Estimated by a model fitted to DFT

Crystal & Case & Method & Result \\
\hline
m-hafnium oxide & As substitutional on O neighboring a Mo substitutional on Hf (As$_{O}$–Mo$_{Hf}$) & estimated HSE06 & E$_{b}$ (positive if bound) for (As$_{O}$–Mo$_{Hf}$) (q = +7) from As$_{O}$ (q = +5) + Mo$_{Hf}$ (q = +2) -1.68 eV \\
gallium nitride & Re$_{i}$ migration, q=+1 & surrogate r2SCAN & migration barrier 1.49 eV \\